Machine-learning estimates, not calculations

| crystal | symmetry | case | functional | migration barrier [eV] |
|---|---|---|---|---|
| SiC | F-43m, cubic | interstitial Be diffusion, 3C, charge state 0 | surrogate HSE06 | 2.06 |